Q: What does ML-r2SCAN give for CoPt3Ga6 [P3m1]?
A: The plasma frequency is 5.0 eV.

Task: estimate the ML-r2SCAN result for Y2Mg3Ga2 [C2/m].
Answer: plasma frequency 3.7 eV

Task: estimate the ML-r2SCAN result for Tb2Mn3Fe [C2/m].
Answer: plasma frequency 1.8 eV

Task: estimate the ML-r2SCAN result for FeCoSn2 [P6/mmm].
Answer: plasma frequency 3.5 eV